* amorphous W43Ti26B17Nb14: ML-r²SCAN (remark: a learned potential made the glass) formation energy 0.1 eV/atom